orthorhombic Ca6CuPt5 [Cmmm] was studied in ML-r²SCAN, where its absorption cross section per particle volume (C_abs/V) for a small sphere immersed in water, 700 to 1350 nm equals 3.3 μm²/μm³.